Task: estimate the ML-HSE06 result for K2P2S6 (space group Immm).
Answer: predicted band gap 2.7 eV

Task: estimate the ML-r2SCAN+rVV10 with HSE06 band edges result for the KCuO2(010)/Si(100) heterojunction, coincidence cell 3.
Answer: valence band offset (film relative to the substrate) -0.9 eV

Task: estimate the ML-r2SCAN+rVV10 result for La4N2S3 (space group R-3m).
Answer: Tr(κ_L)/3 of the isotopically pure material at 300 K (BTE, r2SCAN functional) 5 W/m·K

Q: What does ML-r2SCAN give for v_N (q = 0) in Zr8TaSi7N16 (space group I-4) (nitrogen-rich environment)?
A: The defect formation energy is 2.2 eV.